ML-HSE06 gives the rhombohedral LiDyO2 (10-10) surface (space group R-3m) (from the bulk band edges) (remark: 4f levels left out) an ionization energy of 6.10 eV.
ML-HSE06 predicts that the triclinic Rb5PaS9 (001) surface (space group P-1) (from the bulk band edges) has an ionization energy of 4.34 eV.
ML-r²SCAN predicts that the tetragonal SmNbO4 (001) surface (space group I4_1/a) (from the bulk band edges) (remark: 4f levels left out) has an ionization energy of 7.60 eV.
ML-r²SCAN predicts that the (101) surface of AlVO4 (space group I41/amd) (from the bulk band edges) has an ionization energy of 7.67 eV.